Compound, Symmetry, Method, Predicted band-gap energy [eV]
Te₃PdPt₃Au₄O, Cm, ML-HSE, 0.0